Estimated by a model fitted to DFT

cuprite Cu2O, Y on Cu's site next to a vacancy of Cu | surrogate HSE06 | binding energy (Fermi level at mid-gap): 1.83 eV